Properties predicted by machine learning (not simulated directly):

ML-r²SCAN shifted to the HSE06 gap run on MgInRhO4 [P4122] finished: refractive index at 589 nm = 2.18
ML-r²SCAN run on Ca2PdPtZn [Imm2] finished: reflectance (650 nm) = 51.0 %
ML-r²SCAN+rVV10 run on Cmc21 Rb2Se3(110) on Pmn21 Cu3PSe4(010) finished: interface dipole = -1.09 eV
ML-r²SCAN run on Sr9Sn4Ir3Pd5 [Pnma] finished: reflectance (550 nm) = 47.5 %
ML-r²SCAN+U run on Ta2V4O9 [Pbcn] finished: electron mass (along c) = 4.2 m_e
ML-r²SCAN with HSE06 band edges run on ordered Hg0.5Zn0.5S [Pmn21], Y-for-Zn substitution, under the most favorable growth conditions for the defect (remark: further charges may be stable) finished: formation energy with Fermi level at valence band top (charge +1) = -0.07 eV
ML-r²SCAN run on Cu2Fe6Zn [P42/mnm] finished: interband ε2 (0.5 eV) = 73
ML-r²SCAN run on Mg4Rh5Ga [P4/mmm] finished: density = 7.81 g/cm³
ML-r²SCAN run on ordered Al0.75Ga0.25 [Pm-3n] finished: vibrational free energy (200 K) = 16.3 meV/atom
ML-r²SCAN+rVV10 and r²SCAN run on Na4HfTe4 [I-42m] finished: largest shear thickness coupling k2 = 3.1 %
ML-r²SCAN run on Hf9Zr2Mn3Pd7 [P4/mmm] finished: states at the Fermi level = 0.581 per eV per atom
ML-r²SCAN with HSE06 band edges run on ordered Ba0.25Ca0.75Te0.25S0.75 [R-3m], F-for-S substitution, under the most favorable growth conditions for the defect (remark: further charges may be stable) finished: formation energy with Fermi level at valence band top (charge +1) = -1.15 eV
ML-r²SCAN run on Zr5TaIn4 [P4/mmm] finished: interband ε2 (2 eV) = 19.3
ML-r²SCAN run on Ca2HfSiN4 [I-4] finished: net magnetic moment = 0.000 μB/atom
ML-r²SCAN run on Y5Ni2Sn [I4/mcm], (110) facet finished: tensile surface stress averaged over directions = 0.74 N/m
ML-r²SCAN+U run on TaMnB2O7 [Ima2] finished: hole mass (along c) = 3.2 m_e